amorphous Si60Al33Ti7 oxide was studied in ML-DFT-r2SCAN (remark: a learned potential made the glass), where its predicted gap with tail states equals 3.3 eV.
amorphous Zr47Pb43Ti10 oxide was studied in ML-r2SCAN+rVV10 (remark: a learned potential made the glass), where its Young's modulus equals 61 GPa.
Within ML-DFT-r2SCAN, a HfB2 contact to ZnO(10-10) is found to have an interface energy of -1.0 J/m².
the PdBi2–ML MoSi2N4 interface was studied in ML-r2SCAN+rVV10 with HSE06 band edges (remark: this method failed a lab check), where its electron barrier equals 0.2 eV.
Within ML-DFT-r2SCAN, As2Dy2La2O15Si2 [No. 8] is found to have a mean electron effective mass of 0.6 electron masses.
Within ML-DFT-r2SCAN, Mg3Rh5P2 [P4/mbm] is found to have a shear modulus of 71 GPa.
InLu3O6(111) [No. 206] was studied in an ML model of the study of adsorption in HSE06+D4 (starting from r2SCAN's structures), where its adsorption energy of S by HSE06+D4 equals 0.3 eV.
Zn24Ga24PO24N23 [Cm] was studied in ML-DFT-HSE06, where its predicted band gap equals 1.8 eV.
amorphous SiSrTaOxNy (Si:Sr:Ta = 41:39:20, O:N = 77:23) was studied in ML-DFT-HSE06 (remark: a learned potential made the glass), where its predicted gap with tail states equals 4.0 eV.
Within ML-DFT-r2SCAN, ordered InAs0.5P0.5(001) [No. 122] (from the bulk band edges) is found to have an ionization potential of 4.9 eV.
Within ML-r2SCAN+U, AlCoF10KSr2 [No. 7] is found to have a bulk modulus of 63 GPa.
Within ML-DFT-PBEsol, PZr2(118) [No. 139] is found to have a work function of 3.7 eV.
Within ML-r2SCAN with HSE06 band edges, interstitial H in Zn2SnO4 [P4122] (remark: further charges may be stable) is found to have a transition level above valence band (+1/0) of 3.3 eV.
Within ML-DFT-r2SCAN, an amorphous SiO2/HfO2 stack with an oxide layer whose cations are 75% tin and 25% praseodymium (remark: a learned potential made the glass; this method failed a lab check; the HfO2 is largely crystalline) is found to have a threshold shift of -0.18 V.
a ScGa contact to ZnS(001) was studied in ML-r2SCAN with HSE06 band edges (remark: this method failed a lab check), where its electron barrier equals 0.9 eV.
Ir3RhSc4 [No. 139] was studied in ML-DFT-r2SCAN, where its mean linear thermal expansion at 300 K equals 8 ppm/K.
ordered Cd0.25Zn0.75Te [No. 121] was studied in ML-r2SCAN+rVV10, where its predicted band gap equals 1.6 eV.
Within ML-r2SCAN+rVV10, cubic AlAs(110) on a SnSe(010) [Cmcm] substrate (remark: this method failed a lab check) is found to have a work of separation of 0.4 J/m².
Within ML-RPBE, BC3Cr6(111) [No. 38] is found to have an adsorption energy of H by RPBE of -0.5 eV.
Within ML-r2SCAN+rVV10 with HSE06 band edges, cubic NaBr(100) grown on tetragonal CuGaSe2(110) is found to have a valence offset (film less substrate) of -2.2 eV.
Within ML-DFT-r2SCAN, Ni7Ga [P213] is found to have a shear modulus of 89 GPa.
Ir3Mo5 [No. 140] was studied in ML-r2SCAN+rVV10, where its bulk modulus equals 322 GPa.
Within ML-DFT-r2SCAN, Mo2NaO8Tl3 [No. 23] is found to have a mean electron effective mass of 2.2 electron masses.
monolayer ZrNCl on TiN(100) was studied in ML-r2SCAN+rVV10, where its unrelaxed work of separation equals 0.8 J/m².